Formula	Space group	Case	Method	Remark	Result
Fe	Im-3m, no. 229	isolated As solute atom	ML-r2SCAN	-	heat of solution ΔH_sol from the pure element 0.08 eV
1L tin selenide/lead(111)	-	-	ML-r2SCAN+rVV10 with HSE06 band edges	this method failed a lab check	Schottky barrier to the conduction band 0.59 eV